Estimated by a model fitted to DFT

## Co (0001) on top of HfSiO$_{4}$ (100) (zircon type)
ML-estimated r2SCAN+rVV10 results
remark: this method failed a lab check: a work of adhesion's change between two substrates
W$_{sep}$: 0.94 J/m²

## AuCu3-type TmIn$_{3}$ (110)/cubic InSb (110) interface
ML-estimated r2SCAN+rVV10 results
remark: this method failed a lab check: work of separation
W$_{sep}$: 1.38 J/m²

## perovskite KMgH$_{3}$ (100)/cubic MgAl$_{2}$O$_{4}$ (100) interface
ML-estimated r2SCAN+rVV10 results
W$_{sep}$: 2.06 J/m²

## tetragonal FeNi (101)/rhombohedral KLaS$_{2}$ (10$\bar{1}$4) interface
ML-estimated r2SCAN+rVV10 results
remark: this method failed a lab check: work of separation
W$_{sep}$: 1.27 J/m²

## CuZn (110) on top of Sn-terminated CaSnO$_{3}$ (010) (orthorhombic perovskite type)
ML-estimated r2SCAN+rVV10 results
remark: this method failed a lab check: a work of adhesion's change between two substrates
W$_{sep}$: 1.52 J/m²

## Pnma MoGe2(001) on I4/m CsAgO(110)
ML-estimated r2SCAN+rVV10 results
remark: this method failed a lab check: work of separation
W$_{sep}$: 0.74 J/m²

## P63/m Si3N4(10-10) on R-3 BaSnF6(10-10)
ML-estimated r2SCAN+rVV10 results
W$_{sep}$: 0.9 J/m²

## cubic RuAl (110)/orthorhombic V$_{2}$B$_{3}$ (010) interface
ML-estimated r2SCAN+rVV10 results
W$_{sep}$: 4.91 J/m²